Ba2PuS4 (space group Pnma), Nb on Pu's site, in the growth that favours it most by ML-r²SCAN+rVV10 with HSE06 band edges (remark: further charges may be stable) -> formation energy with the Fermi level at midgap 0.5 eV
cubic Hf3AlN4 (hafnium aluminum nitride) (space group Pm-3m, #221) by ML-DFT (r2SCAN) (remark: without LO-TO splitting) -> highest optical phonon frequency at Γ 528 cm⁻¹
orthorhombic Ag2SiO2Se (space group Cmc2_1, #36) by ML-r²SCAN and r²SCAN+rVV10 -> static dielectric constant 10
monoclinic Nb2Ti3Cu3Na4O16 (space group Cm, #8) by ML-r²SCAN+U -> bulk modulus B 125 GPa
junction between β-AlGa0.75In0.25O3 and β-Ga0.5Al1.5O3, (001) orientation, at the in-plane lattice constant of β-Al0.5Ga1.5O3 by an ML model of a dielectric-dependent hybrid + SOC (remark: this method failed a lab check) -> valence band discontinuity ΔE_v (positive if higher in the first layer) 0.2 eV
Ti3Sr/amorphous Al2O3 by ML-DFT (r2SCAN) (remark: a learned potential made the glass) -> unrelaxed W_sep 2.6 J m⁻²
Mn3Ir/amorphous ZrO2, with 2 O/nm² at the interface by ML-DFT (r2SCAN) (remark: a learned potential made the glass; this method failed a lab check) -> effective work function 4.4 eV
amorphous Co56Si32Ti12 oxide by ML-r²SCAN+rVV10 (remark: a learned potential made the glass) -> volumetric mass density 3.9 g/cm3
La3Sc2O6 (space group I4/mmm) by ML-r²SCAN+U -> free-carrier plasma frequency 2.1 eV
monoclinic VHfSi6Se3O13 (space group P2_1/m, #11) by ML-hybrid DFT (HSE06) -> predicted E_g 2.9 eV
Sr2Li2ZrSb2Se8 (space group P-3) by ML-DD-r²SCANH with spin-orbit coupling -> predicted E_g 1.5 eV
amorphous silicon aluminum oxynitride (Si0.57Al0.43O0.766N0.679) by ML-r²SCAN+rVV10 (remark: a learned potential made the glass) -> elastic modulus (E) 176 GPa
Zr13Al2Tc2Bi4 (space group Immm) by ML-DFT (r2SCAN) -> unscreened plasma frequency ω_p from the r²SCAN functional 1.9 eV
R-3m NaHoS2(0001) on P3121 GeO2(10-11) by ML-r²SCAN+rVV10 with HSE06 band edges (remark: 4f levels left out) -> valence band discontinuity ΔE_v (positive if higher in the film) 3.7 eV
orthorhombic Sr2Pd4Si3 (strontium palladium silicide) (space group Cmce, #64), (111) facet by ML-DFT (r2SCAN) -> E_surf 0.9 J m⁻²
monoclinic magnesium dimolybdate (space group P2_1, #4), Li on the Mg site (LiMg) by ML-r²SCAN with HSE06 band edges (remark: further charges may be stable) -> (0/−) acceptor level above the valence band 1.5 eV